Output of a DFT surrogate for known or invented materials (not simulated directly)

When BaNbIn2SiPt2Au (P3m1) is calculated with ML-r2SCAN meta-GGA, the V/N is 22.5 A^3/atom. We ran ML-r2SCAN meta-GGA on NiTiSrGe2 (I-4m2, No. 119) and found that its T_Debye is 350 K. We ran ML-r²SCAN with HSE06 band edges on the Ag_{Ni} defect in SnNiAg2S4 (Pmn21, No. 31) (remark: further charges may be stable) and found that its transition level ε(0/-1) measured down from the CBM is 0.90 eV. We ran ML-r2SCAN meta-GGA on Pd9Ga15La4Ca2 (Ibam, No. 72) and found that its ε2 at 1.25 eV excluding the intraband (Drude) term is 30.0. When Sr3LaMg4Al8 (P-1) is calculated with ML-r2SCAN meta-GGA, the bulk modulus divided by modulus of rigidity is 1.42. We ran ML-r2SCAN meta-GGA on ReFe3 (Pm-3n, No. 223) and found that its density is 11.8 g/cc. When BaSrMgO3 (Pnma) is calculated with ML-r²SCAN + spin-orbit coupling, the valence-band spin-splitting coefficient α is 0.0000 eV Å. We ran ML-r²SCAN+U and HSE06 on Mn5Li7O12 (P-1, No. 2) and found that its optical polarizability is 26.2 Å³ per formula unit. When Na2RaZr2O6 (C2/m) is calculated with ML-r2SCAN meta-GGA, the energy separation to the next conduction band is 0.51 eV. When Pt4Ag2GaMg12Ba4 (P-3m1, No. 164) is calculated with ML-r2SCAN meta-GGA, the shear-wave speed cs is 1.72 km s⁻¹. We ran ML-r2SCAN meta-GGA on LiZn2GaSe4 (I-42m) and found that its maximum shear piezoelectric charge constant is 2.03 pC/N. When VCoSiPt (I-4m2, No. 119) is calculated with ML-r2SCAN meta-GGA, the reflection dip wavelength λ_dip is 628 nm.